Estimates, from a fitted model

For each compound: ML-estimated direct gap [eV]; ML-estimated characteristic Debye temperature [K]
AlIrTe: 1.38, 271
Fe2Os2O7: 0.44, 477
Cu3AsS3: 1.71, 214
CdZn3Te4: 2.03, 204
Mn2Ga4Si3C4: 1.85, 534
K2PdN2 [P-3m1]: 1.90, 268
Sr3Ga3N5: 2.90, 396
Si0.06Ge0.9Bi0.004Sn0.036: 0.71, 342
BaTiN2: 1.85, 381
KSnTe2: 0.95, 152
Mg0.02Ni1.98GeO4: 3.89, 583
Ga1.88Fe0.12O3: 4.24, 557
HfMgN2: 2.83, 570
CaPdSO5: 3.12, 350
La1.4Bi0.6S3: 1.79, 261
Bi4GeSe7: 0.43, 176
Mg2.95Y0.05Sb2: 1.59, 226
Fe2O2.91Se0.09: 1.99, 545
RuSb1.97In0.03: 0.64, 339
Mg2Al2Se5: 2.75, 259
Ca0.45Ba2.55VO5: 1.85, 329
NiAl2S4: 1.82, 346
GeC4N6: 5.55, 287
Cs2AgBiBr4.67I1.33 [Fm-3m]: 2.44, 131